Predictions of a model fitted to DFT for known or invented materials (not first-principles results)

When CaMg3TlHg3As8 (P-6m2) is calculated with ML-r2SCAN, the elastic constant (C12) is 46 GPa.
We ran ML-r2SCAN on MoIr4Zn3 (Pbcn) and found that its elastic constant (C12) is 176 GPa.